IrTa4Sc2Ca2O18 (space group No. 5)
functional: ML-HSE06 hybrid DFT
optical dielectric constant: 4.82

In5Y3O12 (space group No. 230)
functional: ML-r2SCAN meta-GGA
optical dielectric constant: 4.20

calcium orthosilicate (space group No. 15)
functional: ML-HSE06 hybrid DFT
optical dielectric constant: 2.85

VLiNa2S4 (space group No. 70)
functional: ML-HSE06 hybrid DFT
optical dielectric constant: 4.17

NaBiLa2S5 (space group No. 36)
functional: ML-r2SCAN and r2SCAN+rVV10
optical dielectric constant: 7.67

neodymium dioxymonocarbonate (space group No. 63)
functional: ML-r2SCAN meta-GGA
optical dielectric constant: 3.58

phosphorus(V) sulfide (space group No. 2)
functional: ML-r2SCAN meta-GGA
r2SCAN electronic dielectric constant: 4.40

Ac2RbCsSe4 (space group No. 12)
functional: ML-HSE06 hybrid DFT
optical dielectric constant: 4.49

Sc2NiBaS4 (space group No. 63)
functional: ML-r2SCAN and r2SCAN+rVV10
optical dielectric constant: 9.4

CuYCaTeS2 (space group No. 63)
functional: ML-HSE06 hybrid DFT
optical dielectric constant: 6.24

Ru2MgSr3O9 (space group No. 14)
functional: ML-HSE06 hybrid DFT
optical dielectric constant: 5.27

Ta2Ni2O7 (space group No. 12)
functional: ML-HSE06 hybrid DFT
optical dielectric constant: 3.91